These calculated values have been blurred a little, so none is exact

approximate HSE06 run on monoclinic HfO2 (space group P21/c), substitutional Ti on the Hf sublattice beside C on the O site finished: ε(+2/-2) − E_V = 4.16 eV